Estimates, from a fitted model

Columns: ML-estimated elastic constant C12 [GPa]; ML-estimated thermal expansion coefficient α [ppm/K]; ML-estimated incompressibility [GPa]; ML-estimated melting temperature [K]; ML-estimated Debye temperature [kelvins]
NiCuF3 = 82 12.2 94 1100 360
Ga6Cu5La2 = 56 15.3 92 1300 340
I6Rb2Ru = 12.0 36.2 13.6 700 100
V3Sb4.8Te2.2 = 36.6 13.1 64 1200 230
CoNb = 151 9.2 221 1700 380
V1.1Mn1.9 = 30.5 14.8 140 1600 450
ZnGd2O4 = 100 9.1 124 2100 370
MgAs = 37.0 13.4 54 1300 320
Cr0.96Pd0.04 = 77 9.0 170 1900 560
NbSm3O7 = 86 9.5 131 2300 430
In1.34Ga2.66 = 39.7 24.4 54 380 180
RbCa0.1Cd0.9F3 = 35.9 14.4 56 1200 300
Fe2.925Ca0.0689Sr0.0121Mg0.069Al1.9Si3O12 = 111 5.4 178 1700 710
Rh2Mo = 196 7.7 279 2100 460
GdCs3Cl6 = 9.3 28.6 16.3 1000 150
Ca2.99Al0.04Fe1.96Cu0.01Si3O12 = 89 6.7 156 1800 730
Pb2.53Rh0.47 = 37.5 20.9 44.4 630 110
TmVS4 = 25.7 10.2 58 1500 260
CaHfGeB12 = 86 5.7 185 2300 740
Ga0.99Bi0.01 = 29.4 18.7 60 340 290
SbF5 = 6.3 26.0 14.2 370 230
ordered K0.5Rb0.5F = 15.0 31.3 30.1 1000 270
Ni3Cd = 117 14.0 143 1300 320
Ag2Y = 72 15.8 77 1400 250
SiHg2IrO6 = 117 7.2 134 1200 270